orthorhombic strontium yttrium cesium telluride SrYCsTe3 (Cmcm) | ML-r2SCAN+rVV10 | transverse wave speed cT: 1.72 km s⁻¹
Ca8Ti2Al3As3N8 (P-1) | ML-r2SCAN | transverse wave speed cT: 3.80 km s⁻¹